ML estimates for materials that may not exist:

ML-r2SCAN predicts that the a-HfO$_2$/crystalline MoMn interface, with 4.5 O/nm² at the interface (remark: a learned potential made the glass; this method failed a lab check) has an effective work function of 4.42 eV.